Estimates for ideal, clean interfaces

Compound; Functional; Remark; Work of separation [J/m²]
Si(110) (Fd-3m)/BaF2(110) (Fm-3m) interface; estimated r²SCAN+rVV10; -; 0.45
CaMg2As2(0001) (P-3m1)/Li3P(0001) (P6_3/mmc) interface; estimated r²SCAN+rVV10; -; 1.46
Pd(111) (Fm-3m)/NbIr3(111) (Pm-3m) interface; estimated r²SCAN+rVV10; -; 5
V3Sb(110) (Pm-3n)/SrAs(10-10) (P-62m) interface; estimated r²SCAN+rVV10; this method failed a lab check: work of separation; 2.56
Zr3Te(100) (I-4)/PdS2(001) (Pbca) interface; estimated r²SCAN+rVV10; this method failed a lab check: work of separation; 3.05
Immm V3B4(001) on I4/mmm Y2BiO2(101); estimated r²SCAN+rVV10; -; 2.11
Im-3m Ta(110) on Im-3m Mo(100); estimated r²SCAN+rVV10; -; 4.95
Au2O3(110) (Fdd2)/LaGaO3(110) (Pnma) interface; estimated r²SCAN+rVV10; -; 1.93
Fm-3m Al(110) on R-3c RhF3(10-14); estimated r²SCAN+rVV10; this method failed a lab check: work of separation; 3.75
Fd-3m ScNi2(111) on Im-3m Na(110); estimated r²SCAN+rVV10; -; 1.43
Sb(01-15) (R-3m)/Ta(110) (Im-3m) interface; estimated r²SCAN+rVV10; -; 2.59
SrNb4O6(001) (P4/mmm)/ThRh3(110) (Pm-3m) interface; estimated r²SCAN+rVV10; -; 2.19
Ta2Ni(110) (I4/mcm)/ZnTiO3(0001) (R-3) interface; estimated r²SCAN+rVV10; this method failed a lab check: work of separation; 3.62
Nb(100) (Im-3m)/KErTe2(10-14) (R-3m) interface; estimated r²SCAN+rVV10; this method failed a lab check: work of separation; 1.64
Cmcm TaB(010) on P6/mmm NbB2(0001); estimated r²SCAN+rVV10; -; 6.12
Pnma SrSnO3(010) on Fd-3m ZnGa2O4(100); estimated r²SCAN+rVV10; -; 2.23
ZrSiSe(001) (P4/nmm)/HfSi2(010) (Cmcm) interface; estimated r²SCAN+rVV10; -; 2.1
HfRu(100) (Pm-3m)/MgBr2(0001) (P-3m1) interface; estimated r²SCAN+rVV10; this method failed a lab check: work of separation; 0.68
TiW(111) (Fd-3m) [bcc (111)]/Tm(10-10) (P6_3/mmc) interface; estimated r²SCAN+rVV10; -; 3.63
Ta5N6(0001) (P6_3/mcm)/ZrRu(110) (Pm-3m) interface; estimated r²SCAN+rVV10; -; 3.3
HfTe3(001) (P2_1/m)/ZrIr3(100) (Pm-3m) interface; estimated r²SCAN+rVV10; -; 2.37
Hf(0001) on MgCO3(10−14) (calcite structure); estimated r²SCAN+rVV10; this method failed a lab check: a work of adhesion's change between two substrates; 0.91
Zr3AlN(001) (Cmcm)/Os(10-10) (P6_3/mmc) interface; estimated r²SCAN+rVV10; -; 4.57
BeO2H2(001) (P2_12_12_1)/Na4OI2(001) (I4/mmm) interface; estimated r²SCAN+rVV10; -; 0.47
Bi4Se3(0001) (R-3m)/CuPN2(100) (I-42d) interface; estimated r²SCAN+rVV10; this method failed a lab check: work of separation; 1.11
P63/mmc Be(0001) on Pnnm CuSe2(101); estimated r²SCAN+rVV10; -; 1.27
FePd(101) (P4/mmm)/PdCoO2(01-15) (R-3m) interface; estimated r²SCAN+rVV10; -; 2.91
Sr3Sn2O7(100) (Cmcm)/NaInSe2(10-14) (R-3m) interface; estimated r²SCAN+rVV10; -; 0.98
Fm-3m K2SnCl6(100) on Fd-3m Y2Ti2O7(100); estimated r²SCAN+rVV10; -; 0.88
Ca(111) (Fm-3m)/MnPt(001) (P4/mmm) interface; estimated r²SCAN+rVV10; -; 2.82
TiIr3(100) (Pm-3m)/Sr2NI(10-11) (R-3m) interface; estimated r²SCAN+rVV10; this method failed a lab check: work of separation; 1.29
Pt2Si(101) (I4/mmm)/TiO2(101) (I4_1/amd) interface; estimated r²SCAN+rVV10; this method failed a lab check: work of separation; 0.66